{"formula": "RhGeSb", "sg": "P21/c", "xc": "ML-r²SCAN", "reflectivity at 650 nm [%]": 45}
{"formula": "La2Ir5Fe2Te", "sg": "P4/mbm", "xc": "ML-r²SCAN", "reflectivity at 650 nm [%]": 56}
{"formula": "Mo2P", "sg": "Pnnm", "xc": "ML-r²SCAN", "reflectivity at 650 nm [%]": 58}
{"formula": "Ge4AgS8", "sg": "C2/m", "xc": "ML-r²SCAN", "reflectivity at 650 nm [%]": 19}
{"formula": "La3Rh4Zn", "sg": "R-3m", "xc": "ML-r²SCAN", "reflectivity at 650 nm [%]": 53}
{"formula": "Y3Mg6NbZn3Pd11", "sg": "P4/mmm", "xc": "ML-r²SCAN", "reflectivity at 650 nm [%]": 63}
{"formula": "Ti5Fe", "sg": "P-1", "xc": "ML-r²SCAN", "reflectivity at 650 nm [%]": 57}
{"formula": "MoAuB2", "sg": "P3m1", "xc": "ML-r²SCAN", "reflectivity at 650 nm [%]": 53}
{"formula": "YCuCoC", "sg": "P4/nmm", "xc": "ML-r²SCAN", "reflectivity at 650 nm [%]": 53}
{"formula": "GaAlSn", "sg": "P63/mmc", "xc": "ML-r²SCAN", "reflectivity at 650 nm [%]": 91}
{"formula": "NiBaGe2", "sg": "Pnma", "xc": "ML-r²SCAN", "reflectivity at 650 nm [%]": 46}
{"formula": "Sc5VIn6IrRu3", "sg": "P21/m", "xc": "ML-r²SCAN", "reflectivity at 650 nm [%]": 57}
{"formula": "Al8Ir", "sg": "I4/mmm", "xc": "ML-r²SCAN", "reflectivity at 650 nm [%]": 73}
{"formula": "BaCdAgSn2Sb3", "sg": "I4/m", "xc": "ML-r²SCAN+rVV10", "reflectivity at 650 nm [%]": 53}
{"formula": "La3CrNi4", "sg": "P4/mmm", "xc": "ML-r²SCAN", "reflectivity at 650 nm [%]": 57}
{"formula": "PtCuAu6", "sg": "Fm-3m", "xc": "ML-r²SCAN", "reflectivity at 650 nm [%]": 67}
{"formula": "Sr3B4In2", "sg": "C2/m", "xc": "ML-r²SCAN", "reflectivity at 650 nm [%]": 47}
{"formula": "MoFe5Ga4", "sg": "P4/mmm", "xc": "ML-r²SCAN", "reflectivity at 650 nm [%]": 56}
{"formula": "La3Yb3InGaO13", "sg": "P-42m", "xc": "ML-r²SCAN", "reflectivity at 650 nm [%]": 11}
{"formula": "Ba2Ga3Al", "sg": "P3m1", "xc": "ML-r²SCAN", "reflectivity at 650 nm [%]": 44}
{"formula": "Ca(O2)4", "sg": "R-3m", "xc": "ML-r²SCAN+rVV10", "reflectivity at 650 nm [%]": 7}
{"formula": "LuPt2", "sg": "Fd-3m", "xc": "ML-r²SCAN", "reflectivity at 650 nm [%]": 51}
{"formula": "Ti3GaSe2", "sg": "Immm", "xc": "ML-r²SCAN+rVV10", "reflectivity at 650 nm [%]": 49}
{"formula": "SrAu6Ga", "sg": "P4/mmm", "xc": "ML-r²SCAN", "reflectivity at 650 nm [%]": 72}
{"formula": "PdFe8", "sg": "I4/mmm", "xc": "ML-r²SCAN", "reflectivity at 650 nm [%]": 59}
{"formula": "Mo2ReIr2B3", "sg": "P3m1", "xc": "ML-r²SCAN", "reflectivity at 650 nm [%]": 61}
{"formula": "FRh5Zn4", "sg": "P4/mmm", "xc": "ML-r²SCAN", "reflectivity at 650 nm [%]": 53}
{"formula": "DyGa2", "sg": "P63/mmc", "xc": "ML-r²SCAN", "reflectivity at 650 nm [%]": 58}
{"formula": "Sr2Pd4Ag3Al", "sg": "P-4m2", "xc": "ML-r²SCAN", "reflectivity at 650 nm [%]": 61}
{"formula": "Mg5Ru4In", "sg": "Amm2", "xc": "ML-r²SCAN", "reflectivity at 650 nm [%]": 56}
{"formula": "La3ZrNb4", "sg": "P4/mmm", "xc": "ML-r²SCAN", "reflectivity at 650 nm [%]": 64}
{"formula": "ZrGeSc", "sg": "P4/nmm", "xc": "ML-r²SCAN", "reflectivity at 650 nm [%]": 49}